Estimated by a model fitted to DFT

compound, symmetry, system, theory, remark, result
MgO, Fm-3m, P_Mg-Be_i pair, ML-predicted HSE06, shallow levels aren't counted, 0/-1 level relative to the VBM 5.41 eV
diamond, -, Al-on-C substitution with the Fe_i defect as its nearest neighbour, ML-estimated HSE06, shallow levels aren't counted, position of the 0/-1 level above the VBM 4.7 eV
"crystalline InGaZnO4, with Ga and Zn ordered in rows", -, Ga on the Zn site paired with a P_Zn substitution, ML-predicted HSE06, shallow levels aren't counted, ε(+4/+2) referenced to the valence band edge 1.96 eV
2H-WSe2, -, phosphorus on the selenium site next to strontium in place of one tungsten atom, ML-HSE06, shallow levels aren't counted, thermodynamic 0/-1 level above the valence band 0.45 eV
α-quartz SiO2, -, nearest-neighbor pair of a C_i interstitial and a Cu_Si substitution, ML-HSE06, shallow levels aren't counted, position of the -1/-2 level above the VBM 5.24 eV
bixbyite Y2O3, -, complex of calcium on the yttrium site and a copper interstitial, ML-predicted HSE06, shallow levels aren't counted, +2/+1 ionization level above the VBM 0.68 eV
bixbyite In2O3, -, nearest-neighbor pair of a B atom occupying an In site and B substituting for In, ML-predicted HSE06, shallow levels aren't counted, transition level above valence band (+2/+1) 0.58 eV
zinc-blende GaAs, F-43m, single Mo atom replacing Ga in the first coordination shell of F substituting for As, ML-predicted HSE06, shallow levels aren't counted, energy of the +2/+1 transition above the valence band top 0.27 eV
3C-SiC, -, nearest-neighbor pair of a V_Si vacancy and Au replacing a C atom, surrogate HSE06, shallow levels aren't counted, -1/-2 thermodynamic level (from VBM) 1.92 eV
monoclinic HfO2, P21/c, Be-on-Hf substitution and one Lu atom in place of a host Hf atom on neighbouring sites, ML-estimated HSE06, shallow levels aren't counted, (0/-1) level measured from the valence band maximum 1.02 eV
alpha-quartz GeO2, P3121, S at a site normally held by O immediately neighbouring C on the O sublattice, ML-predicted HSE06, shallow levels aren't counted, location of ε(+3/+2) above the valence band edge 0.75 eV
cassiterite (SnO2), -, interstitial Li next to interstitial N, ML-predicted HSE06, shallow levels aren't counted, ε(+3/+2) above the valence band maximum 0.83 eV
α-Al2O3, -, Cl_O substitution next to substitutional selenium on the oxygen sublattice, ML-predicted HSE06, shallow levels aren't counted, position of the +4/+3 level above the VBM 0.05 eV
zinc-blende ZnS, -, K_i-Li_i pair, ML-predicted HSE06, shallow levels aren't counted, +2/0 ionization level above the VBM 2.64 eV
hexagonal La2O3, -, one Cu atom in an interstitial position immediately neighbouring substitutional Al on the La site, ML-HSE06, shallow levels aren't counted, transition level above valence band (+3/+2) 0.6 eV
rutile TiO2, -, C on O's site next to interstitial Be, ML-estimated HSE06, shallow levels aren't counted, transition level for +2/0 relative to the VBM 2.46 eV